formula  space group  method  predicted Eg (with SOC) [eV]
Ba₄CoNbO₈  Cmmm, #65  ML-HSE06  3.00